Estimates, from a fitted model

Each compound, then its ML-estimated rigidity modulus [GPa]
InP0.3Sb0.7: 25
CdTiNi2P2: 64
SiTa5B2: 170
Na5Ca3TiF15: 26
Al0.4Pt3.6 (Pm-3m): 75
MnZrMo: 59
Cu2Ga0.09Ge0.91Se3: 22
Ba2TeO4: 21